compound  space group  functional  imaginary part of the interband dielectric function at 1.5 eV
Ba4Ga6Sn5Pd3  R3m  ML-DFT-r2SCAN  22.1
Hf4Mn3Pt  Pmmm  ML-DFT-r2SCAN  22.9